1. SiO2/HfO2 (amorphous, oxide dipole layer with Al/P = 50/50): ML-DFT (r2SCAN) (remark: a learned potential made the glass; this method failed a lab check; the HfO2 is largely crystalline) threshold shift -0.103 V
2. Ca5SnAg2 in Pbam: ML-r2SCAN+rVV10 predicted band gap 0.00 eV
3. amorphous Ti49Zr29Ni22 oxide: ML-r2SCAN+rVV10 (remark: a learned potential made the glass) density 4.74 g/cm³
4. C13H10BrNO in P-1: ML-r2SCAN+rVV10 electron effective mass 6.0 m_e
5. C13H12N4O3S in P2_1/m, #11: ML-r2SCAN+rVV10 electron effective mass 6.8 m_e
6. Ir-doped Pd at 600 K: ML-DFT (r2SCAN) free energy of segregation to grain boundaries -0.14 eV
7. CuNiSn in P-62m: ML-hybrid DFT (HSE06) predicted band gap 0.00 eV
8. Sr4In7Ge7 in P-31m, #162: ML-DFT (r2SCAN) plasma frequency 2.54 eV
9. Rb2Zn(Ge2P2O7)2·2H2O in P-1, Ge vacancy, in the growth that favours it most: ML-r2SCAN with HSE06 band edges (remark: further charges may be stable) formation energy with Fermi level in mid gap 1.39 eV
10. ordered Si0.875Ge0.125B2O5 in R3, #146: ML-DFT (r2SCAN) hole mass 10.8 m_e
11. InxAl1−xAs (x = 0.5625)/Zn0.375Cd0.1875Mg0.4375S0.375Se0.625 heterojunction, coherently strained to (110)-oriented InP: ML-HSE06 + spin-orbit coupling (remark: this method failed a lab check) electron barrier from the first layer into the second 0.03 eV
12. ordered RbTa0.25Nb0.75O2F2 in P2/c, #13: ML-r2SCANh (remark: without LO-TO splitting) highest zone-center phonon 950 cm-1
13. CaSnxTi1−xO3 (x = 0.25)/NaTaxSb1−xO3 (x = 0.5) heterojunction, coherently strained to (001)-oriented Sr0.5Pb0.5Hf0.5Sn0.5O3: an ML model of a dielectric-dependent hybrid + spin-orbit coupling (remark: this method failed a lab check) hole barrier from the first layer into the second 0.35 eV
14. ZnO2H2(001)/PbZrO3(100) interface, fit 2: ML-r2SCAN+rVV10 with HSE06 band edges valence offset (film less substrate) -2.18 eV
15. Pm3In2Se in C2/m, #12: ML-DFT (r2SCAN) formation energy -1.10 eV/atom
16. melt-quenched amorphous Hf26Y11.6Ba3.7O29.9N28.8: ML-r2SCAN+rVV10 (remark: a learned potential made the glass) formation energy -2.70 eV/atom